Predictions of a model fitted to DFT for known or invented materials (not calculations).

| Compound | Functional | Remark | Young's modulus [GPa] |
|---|---|---|---|
| melt-quenched amorphous SiO$_2$-MgO-ZrO$_2$ (molar ratio 72:22:6) | ML-r²SCAN+rVV10 | a learned potential made the glass | 76 |
| melt-quenched amorphous Sc$_2$O$_3$-Bi$_2$O$_3$-MgO (molar ratio 34.1:24.6:41.3) | ML-r²SCAN+rVV10 | a learned potential made the glass | 90 |
| melt-quenched amorphous ZnO-K$_2$O-P$_2$O$_5$-Na$_2$O (molar ratio 56.1:23.7:15.1:5) | ML-r²SCAN+rVV10 | a learned potential made the glass | 40 |
| a-Fe$_{76}$Zr$_{10}$Si$_7$Cu$_7$ | ML-r2SCAN | a learned potential made the glass; the modulus is about 15% above a fully relaxed glass's | 131 |
| melt-quenched amorphous HfO$_2$-SiO$_2$-Ta$_2$O$_5$ (molar ratio 69.2:22.7:8.1) | ML-r²SCAN+rVV10 | a learned potential made the glass | 117 |
| melt-quenched amorphous Pt$_{10}$Te$_{90}$ | ML-r²SCAN+rVV10 | a learned potential made the glass | 22 |
| melt-quenched amorphous Si$_{0.83}$Zr$_{0.17}$O$_{1.5}$N$_{0.33}$ | ML-r²SCAN+rVV10 | a learned potential made the glass | 93 |
| melt-quenched amorphous Ta$_2$O$_5$-Al$_2$O$_3$ (molar ratio 56:44) | ML-r²SCAN+rVV10 | a learned potential made the glass | 105 |
| melt-quenched amorphous TeO$_2$-ZrO$_2$ (molar ratio 88:12) | ML-r²SCAN+rVV10 | a learned potential made the glass | 48 |
| melt-quenched amorphous Al$_2$O$_3$-Y$_2$O$_3$-ZrO$_2$-SiO$_2$ (molar ratio 66.1:12.5:16.1:5.4) | ML-r²SCAN+rVV10 | a learned potential made the glass | 140 |
| amorphous Zr57Bi43 oxide | ML-r²SCAN+rVV10 | a learned potential made the glass | 84 |
| melt-quenched amorphous La$_2$O$_3$-Ta$_2$O$_5$-HfO$_2$ (molar ratio 79.4:7.5:13.1) | ML-r²SCAN+rVV10 | a learned potential made the glass | 83 |
| melt-quenched amorphous Se$_{41}$Ge$_{39}$Ga$_{20}$ | ML-r²SCAN+rVV10 | a learned potential made the glass | 49 |
| melt-quenched amorphous N$_{38}$B$_{36}$Hf$_{26}$ | ML-r2SCAN | a learned potential made the glass; the modulus is about 15% above a fully relaxed glass's | 169 |
| melt-quenched amorphous HfO$_2$-TiO$_2$ (molar ratio 77:23) | ML-r²SCAN+rVV10 | a learned potential made the glass | 145 |
| melt-quenched amorphous La$_2$O$_3$-SiO$_2$-HfO$_2$ (molar ratio 31.6:39.5:28.9) | ML-r²SCAN+rVV10 | a learned potential made the glass | 87 |
| melt-quenched amorphous Al$_{75}$N$_{15}$H$_{10}$ (2.489 g/cm3) | ML-r²SCAN+rVV10 | a learned potential made the glass | 131 |
| melt-quenched amorphous In$_2$O$_3$-ZnO-SnO$_2$ (27.9 mol% ZnO and 17.1 mol% SnO$_2$, balance In$_2$O$_3$) | ML-r²SCAN+rVV10 | a learned potential made the glass | 109 |
| amorphous In64Al20Sn16 oxide | ML-r²SCAN+rVV10 | a learned potential made the glass | 117 |
| melt-quenched amorphous ZrO$_2$-GeO$_2$ (molar ratio 85:15) | ML-r²SCAN+rVV10 | a learned potential made the glass | 130 |
| melt-quenched amorphous Si$_{0.8}$Hf$_{0.2}$O$_{1.83}$N$_{0.12}$ | ML-r²SCAN+rVV10 | a learned potential made the glass | 79 |
| a-Ti$_{63}$Pd$_{29}$Hf$_8$ | ML-r2SCAN | a learned potential made the glass; the modulus is about 15% above a fully relaxed glass's | 91 |
| amorphous Zr82Al18 oxide | ML-r²SCAN+rVV10 | a learned potential made the glass | 142 |
| melt-quenched amorphous Se$_{48}$Te$_{34}$As$_{18}$ | ML-r²SCAN+rVV10 | a learned potential made the glass | 16 |
| melt-quenched amorphous As$_{50}$Sb$_{21}$S$_{18}$Te$_{11}$ | ML-r²SCAN+rVV10 | a learned potential made the glass | 25 |
| melt-quenched amorphous La$_2$O$_3$-ZrO$_2$-Y$_2$O$_3$ (molar ratio 55.6:38.7:5.6) | ML-r²SCAN+rVV10 | a learned potential made the glass | 90 |
| melt-quenched amorphous Ta$_2$O$_5$-Bi$_2$O$_3$-TiO$_2$ (molar ratio 47.8:29.2:23) | ML-r²SCAN+rVV10 | a learned potential made the glass | 77 |
| amorphous Si94Co6 oxynitride with 20% N | ML-r²SCAN+rVV10 | a learned potential made the glass | 98 |
| melt-quenched amorphous Si$_{0.41}$P$_{0.2}$Al$_{0.2}$Sr$_{0.19}$O$_{0.72}$N$_{0.72}$ | ML-r²SCAN+rVV10 | a learned potential made the glass | 119 |
| melt-quenched amorphous SiO$_2$-P$_2$O$_5$-MgO-K$_2$O (molar ratio 71.6:7.4:14.8:6.2) | ML-r²SCAN+rVV10 | a learned potential made the glass | 53 |
| melt-quenched amorphous SnO$_2$-WO$_3$-ZnO (molar ratio 61:26:13) | ML-r²SCAN+rVV10 | a learned potential made the glass | 94 |
| amorphous In64Ge20Ga16 oxide | ML-r²SCAN+rVV10 | a learned potential made the glass | 102 |